# Output of a DFT surrogate for materials that may not exist (not first-principles results)

According to ML-r2SCAN+U+rVV10, the (10-3) facet of CoSi3N2O12 in P2_1 has an ionization energy of 7.47 eV.
According to ML-r2SCAN, La2TiO5 in C2/c has a mean lattice thermal conductivity with one isotope of each element at 300 K by the Boltzmann equation in r2SCAN of 1.94 W/(m K).
At the ML model of a dielectric-dependent hybrid with spin–orbit coupling level, a SrHfO3/YIn0.5Lu0.5O3 heterostructure, strained to Ca0.5Pb0.5HfO3 (001) (remark: this method failed a lab check) shows a hole barrier from the first layer into the second of -0.82 eV.
According to ML-r2SCAN, Er3Ru2Ge2Si in Cmcm (remark: 4f levels left out) has an estimated band gap of 0.00 eV.
According to ML-r2SCAN, RbSiH3 in P21/m (remark: without LO-TO splitting) has a highest zone-center phonon frequency of 1961 cm-1.
According to ML-r2SCAN+rVV10, TiAl (101)/MgCO3 (10−14) (remark: this method failed a lab check) has a work of separation of 0.64 J/m².
According to ML-r2SCAN, the (10-1) surface of ZnFe2GeN4 in Pc has a surface energy of 1.69 J/m2.
According to ML-r2SCAN+rVV10, Pa-3 SrN2O6(111) on Fm-3m LiCl(100) (remark: this method failed a lab check) has a work of separation of 0.19 J/m².
At the ML-r2SCAN with hybrid band edges level, the a-Al0.6Ge0.4O1.7/ML MoTe2 interface (remark: a learned potential made the glass; this method failed a lab check) shows an electron barrier of 0.59 eV.
According to ML-r2SCAN+rVV10, lithium cadmium vanadium selenide (Li3Cd28VSe32) in P-42m has a formation energy of -0.73 eV/atom.
At the ML-r2SCAN level, the (10-1) surface of SnV2O7 in P-1 (from the bulk band edges) shows an ionization energy of 9.12 eV.
According to ML-r2SCAN, sodium ruthenium oxide (NaRu2O4) in Pnma has a plasma frequency of 1.36 eV.
According to ML-r2SCAN with HSE06's shift, amorphous H57B34Al9 oxide (remark: a learned potential made the glass; this method failed a lab check) has an estimated Tauc gap of 7.18 eV.
At the ML-r2SCAN+rVV10 with HSE06 band edges level, Rh (001)/CaF2 (111) shows an electron barrier of 4.17 eV.
According to ML-HSE06, amorphous Ga48Si8Te30S14 (at.%) (remark: a learned potential made the glass) has an estimated gap without tail states of 1.97 eV.
At the ML-r2SCAN level, Cd2InAgGe12S19 in P2_12_12 shows a formation energy of -0.37 eV/atom.
According to ML-r2SCAN with hybrid band edges, amorphous P0.8La0.2O2.3 on GaN (remark: a learned potential made the glass; this method failed a lab check) has an electron barrier of 4.62 eV.
At the ML-r2SCAN level, La2ZrBi3 intermetallic in Immm shows a shear modulus of 30.4 GPa.
According to ML-r2SCAN+rVV10, P4/nmm ZrSiSe(001) on P-4m2 CdZnTe2(100) [zincblende (110)] (remark: this method failed a lab check) has a work of separation of 0.20 J/m².
According to ML-r2SCAN+rVV10, an orthorhombic Pd2B (101)/tetragonal InGaSb2 (100) [zincblende (110)] junction (remark: this method failed a lab check) has a work of separation of 1.64 J/m².
At the ML-r2SCAN+rVV10 level, double-layer TaFe2Te2 (remark: this method failed a lab check) shows a work of separation of 0.370 J/m².
At the ML-r2SCAN level, ordered SrSe0.5S0.5 in P4/mmm (remark: without LO-TO splitting) shows a highest zone-center phonon frequency of 201 cm-1.
According to ML-r2SCAN with HSE06 band edges, Mn on As's site in NaPtAsS2 in Cmc21 (remark: further charges may be stable) has a transition level above valence band (+1/0) of 0.34 eV.
At the ML-r2SCAN+rVV10 level, a hexagonal PbI2 (0001) [4H polytype]/hexagonal ZnO (11-20) junction (remark: this method failed a lab check) shows a work of separation of 0.34 J/m².